Rough figures, taken from calculations and perturbed at random

1. cuprite Cu2O, Zr interstitial migration, 2+ charge state: approximate r2SCAN (remark: r2SCAN's barrier changed by -0.39 eV from the smaller supercell to the larger, so it may not be converged in the cell's size; In r2SCAN another form that isn't compact lies up to 0.2 eV below the one that the barrier counts from; The lowest form's or the saddle's largest moves, in the smaller cell and then in HSE06, add up to over 0.8 Å, so HSE06's value is less sure; At the highest saddle the closed shell isn't the lowest electronic state) three-dimensional migration energy 1.06 eV
2. TaC (Fm-3m), Zr migration by the vacancy mechanism, rock-salt, on Ta's site, paired with a vacancy of Ta: approximate r2SCAN three-dimensional migration energy 5.77 eV
3. bixbyite Y2O3, O-vacancy-assisted migration of O-site N, 1- charge state: approximate r2SCAN (remark: At the highest saddle the closed shell isn't the lowest electronic state) three-dimensional migration energy 2.98 eV
4. ordered ferroelectric Hf0.5Zr0.5O2, He interstitial migration, neutral charge state: approximate r2SCAN Em in the (0 1 0) plane 1.13 eV